Values estimated by a neural network for materials that may not exist (not first-principles results).

## IrNb on top of HfSiO4
ML-r2SCAN meta-GGA results
remark: a learned potential made the glass; this method failed a lab check
effective work function: 4.25 eV

## K4Ti4OI12 in Cm, at T = 300 K
ML-r2SCAN+U results
isotopically pure lattice thermal conductivity: 0.40 W/(m K)

## AcHfNbO6 in Pna21
ML-PBE0 results
predicted band gap: 5.94 eV

## amorphous Al64Y23Ti13 oxide
ML-r2SCAN meta-GGA results
remark: a learned potential made the glass
predicted gap with tail states: 3.42 eV

## ML ZrS3 supported on HfTe2
ML-r2SCAN+rVV10 with HSE06 band edges results
remark: this method failed a lab check
electron barrier: 0.27 eV

## Ru4Si5O20 in C2
ML-r2SCAN+rVV10 results
hole mass: 5.9 m_e

## ML GaSe supported on Ru(10-10)
ML-r2SCAN+rVV10 with HSE06 band edges results
remark: this method failed a lab check
electron barrier: 0.97 eV

## glassy germanium-arsenic-selenium (42 at.% Ge, 35 at.% As and 23 at.% Se)
ML-r2SCAN+rVV10 results
remark: a learned potential made the glass
Young's modulus: 40.7 GPa

## double perovskite Sr2YSbO6, substitutional N impurity at the O site, under the most favorable growth conditions for the defect
ML-r2SCAN with HSE06 band edges results
remark: further charges may be stable
formation energy with Fermi level in mid gap: 2.75 eV

## (11-1) LaCu2Sn2 surface in C2/m
ML-r2SCAN meta-GGA results
surface energy: 0.89 J/m²

## Na3Ba2TaN4 in C2/c
ML-r2SCANh results
electronic permittivity: 4.62

## Zr5Si3(10-10) (P63/mcm) on MgBr2(0001) (P-3m1), lattice match 2
ML-r2SCAN+rVV10 results
remark: this method failed a lab check
work of separation: 0.39 J/m²

## (12-1) Rb3TbF6 surface in P21/c
ML-r2SCAN meta-GGA results
surface energy: 0.31 J/m²

## La2CdSi2 in P4/mbm
ML-r2SCAN+rVV10 results
shear modulus: 43.3 GPa

## monolayer PbI2 on Mo(111)
ML-r2SCAN+rVV10 results
unrelaxed work of separation: 0.74 J/m²

## amorphous Nb46Pt32Si22 oxide
ML-r2SCAN+rVV10 results
remark: a learned potential made the glass
Young's modulus: 64 GPa